These calculated values have been blurred a little, so none is exact

Compound & Space group & System & Functional & Remark & Result \\
\hline
B1 MgO & - & Li atom occupying a Mg lattice site & approximate DFT-HSE06 & - & charge-state transition level (+/0) referenced to the VBM 0.17 eV \\
zinc-blende GaP & - & Sb interstitial migration, q = +1 & approximate DFT-HSE06 & - & migration energy (E$_m$) for three-dimensional transport 1.42 eV \\
diamond (C) & - & complex formed by B at a substitutional site and Be at a substitutional site & approximate DFT-HSE06 & - & binding energy E$_b$ (B$_{\mathrm{C}}^{-}$ + Be$_{\mathrm{C}}^{0}$ ⇌ (B$_{\mathrm{C}}$–Be$_{\mathrm{C}}$)$^{-}$, positive if bound) 1.27 eV \\
InGaZnO$_4$ & P2/m & complex formed by a W atom occupying an In lattice site and a native O interstitial, chemically ordered alloy & approximate DFT-HSE06 & the host may rearrange around W_In–O_i(0) & charge-state transition level (+/0) referenced to the VBM 3.19 eV \\
θ-Al$_2$O$_3$ & - & Cu interstitial migration, q = +1 & approximate DFT-HSE06 & - & migration barrier E$_m$ in the [0 1 0] direction 0.29 eV \\
alpha-quartz SiO2 & P3221 & C on Si's site next to Ga on Si's site & approximate DFT-HSE06 & - & binding energy E$_b$ (C$_{\mathrm{Si}}^{0}$ + Ga$_{\mathrm{Si}}^{-}$ ⇌ (C$_{\mathrm{Si}}$–Ga$_{\mathrm{Si}}$)$^{-}$, positive if bound) 0.63 eV \\
α-quartz GeO$_2$ & - & Ru interstitial migration, q = +1, unpaired electrons: 3 & approximate DFT-r2SCAN & - & migration barrier E$_m$ in the [0 0 1] direction 0.39 eV \\
3C-SiC & - & diffusion of the As$_{\mathrm{Si}}$-V$_{\mathrm{Si}}$ complex, q = +1 & approximate DFT-r2SCAN & In r2SCAN the search met a form with two or more host atoms on other elements' sites, 2.7 eV under the path's top; The program warned of excitonic_instability at the lowest form or on the highest hop, so an electronic state may not be the lowest; At the highest saddle the closed shell isn't the lowest electronic state; If the spin changes on the way, to 2 unpaired electrons, the barrier in r2SCAN could be as low as 5.59 eV; If the spin changes on the way, to 2 unpaired electrons, the barrier in HSE06 could be as low as 6.25 eV & migration energy (E$_m$) for three-dimensional transport 6.19 eV \\
ZB InP & - & complex formed by a Be atom occupying an In lattice site and a Mg atom occupying an In lattice site & approximate DFT-HSE06 & - & binding energy E$_b$ (neutral defects, positive if bound) 0.39 eV \\
hcp Co & - & diffusion of the Ta$_{\mathrm{Co}}$-V$_{\mathrm{Co}}$ complex & approximate DFT-r2SCAN & - & migration energy (E$_m$) for three-dimensional transport 0.98 eV \\
monoclinic ZrO2 & P21/c & Ca on Zr's site next to F on O's site & approximate DFT-HSE06 & - & binding energy E$_b$ (Ca$_{\mathrm{Zr}}^{2-}$ + F$_{\mathrm{O}}^{+}$ ⇌ (Ca$_{\mathrm{Zr}}$–F$_{\mathrm{O}}$)$^{-}$, positive if bound) 0.82 eV \\
monoclinic HfO2 & P21/c & Zr on Hf's site next to a vacancy of Hf & approximate DFT-HSE06 & the host may rearrange around Zr_Hf–v_Hf(0); the host may rearrange around Zr_Hf–v_Hf(-1) & charge-state transition level (0/-) under the CBM 3.92 eV \\
Si2N2O & Cmc21 & B on Si's site next to C on N's site & approximate DFT-HSE06 & B_Si–C_N can rearrange into a lower defect & binding energy E$_b$ (B$_{\mathrm{Si}}^{0}$ + C$_{\mathrm{N}}^{0}$ ⇌ (B$_{\mathrm{Si}}$–C$_{\mathrm{N}}$)$^{0}$, positive if bound) 0.71 eV \\
zinc-blende GaAs & - & P interstitial migration, q = +1 & approximate DFT-r2SCAN & - & migration energy (E$_m$) for three-dimensional transport 0.56 eV \\
cubic Sc$_2$O$_3$ & Ia$\bar{3}$ & complex formed by a F atom occupying an O lattice site and a F atom occupying an O lattice site & approximate DFT-HSE06 & - & binding energy E$_b$ (E$_F$ at the CBM, positive if bound) -0.02 eV \\
wurtzite ZnO & - & complex formed by an Al atom occupying a Zn lattice site and an Al atom occupying a Zn lattice site & approximate DFT-HSE06 & - & binding energy E$_b$ (E$_F$ at midgap, positive if bound) -0.14 eV \\